formula; space group; case; functional; remark; result
Ba2CdGeTeSe3; P-1; -; ML-r2SCAN+rVV10; -; mean electron effective mass 0.57 m_e
glassy Ta–Ti–Bi–O (17.2 at.% Ta, 8.8 at.% Ti, 5.3 at.% Bi and 68.7 at.% O); -; -; ML-r2SCAN+rVV10; a learned potential made the glass; formation energy -2.89 eV/atom
Rb2PbF6; P-3m1; at 300 K; ML-DFT-r2SCAN; -; isotopically pure lattice thermal conductivity 0.74 W/(m K)
Fe5N3; Im-3m; (110) slab; ML-DFT-r2SCAN; -; adsorption energy of N by r2SCAN -0.18 eV
YAu3Se2; Pnma; (101) slab; ML-DFT-r2SCAN; -; surface energy 0.44 J/m2
OsBeGe; P4/nmm; -; ML-DFT-HSE06; -; estimated band gap 0.53 eV
ZnO (10−10) with an Al (001) overlayer; -; -; ML-r2SCAN+rVV10 with HSE06 band edges; -; electron barrier -0.40 eV
CaSr3Th4O12; P1; neutral missing Ca atom, calcium-rich environment; ML-DFT-r2SCAN; -; formation energy 9.18 eV
Ni2CoBr6; C2/m; -; ML-DFT-HSE06; -; estimated band gap 3.28 eV
Ba2Ca2NbAsO9; R3; -; ML-DFT-r2SCAN; -; electronic permittivity 4.04
Y3Mo on amorphous Al2O3; -; -; ML-DFT-r2SCAN; "a learned potential made the glass; this method failed a lab check"; effective work function 3.38 eV
a-Al0.7Ca0.3O1.35 on a Si substrate; -; -; ML-r2SCAN with hybrid band edges; "a learned potential made the glass; this method failed a lab check"; electron barrier 1.68 eV
Fe3Pb–a-HfO2 interface, with 2 O/nm² at the interface; -; -; ML-DFT-r2SCAN; a learned potential made the glass; unrelaxed work of separation 1.23 J/m²
Ca2NiAg; Imma; -; ML-DFT-r2SCAN; -; bulk modulus 43.1 GPa
Rb2AgSb; Cmcm; -; ML-r2SCAN and r2SCAN+rVV10; -; static dielectric constant 9.8
amorphous Co71Mg29 oxide; -; -; ML-DFT-r2SCAN; a learned potential made the glass; static dielectric constant 12.5
Pt2AuZn; R3m; (0001) slab; ML-RPBE; -; adsorption energy of H by RPBE 0.08 eV
crystalline CuMo–a-HfSiO4 interface; -; -; ML-DFT-r2SCAN; "a learned potential made the glass; this method failed a lab check"; effective work function 4.25 eV
glassy Nb–Si–Hf–O (17.4 at.% Nb, 7.6 at.% Si, 5.5 at.% Hf and 69.6 at.% O); -; -; ML-r2SCAN+rVV10; a learned potential made the glass; Young's modulus 71 GPa
Ba3MnNb2O9; C2/c; temp. 300 K; ML-r2SCAN+U; -; isotopically pure lattice thermal conductivity 2.47 W/(m K)
Cd0.9375Mg0.0625S0.5625Te0.4375/Al0.6875Ga0.3125Sb heterostructure, (001) orientation, at the in-plane lattice constant of GaSb; -; -; ML-HSE06 + SOC; this method failed a lab check; electron barrier from the first layer into the second 0.96 eV
Ti4OI4; Cm; (001) slab; ML-DFT-r2SCAN; -; surface energy 0.03 J/m2
Ga2P2HCl; P21/m; -; ML-r2SCAN+rVV10; -; hole mass 0.79 m_e
Y2MgAl8Zn2Ru4; P1; -; ML-DFT-r2SCAN; -; mean linear thermal expansion at 300 K 9.3 ppm/K